Predictions of a model fitted to DFT for materials that may not exist

Formula; Symmetry; Method; Mean electron mass [electron masses]
NH4La(Sn2O4)(SO4)·H2O; P2_1/c; ML-r²SCAN+rVV10; 1.0